Estimated by a model fitted to DFT

Im-3m Fe(100) on P63/mcm Zr5Al3C(10-10) / ML-estimated r2SCAN+rVV10 / work of separation 4.14 J/m2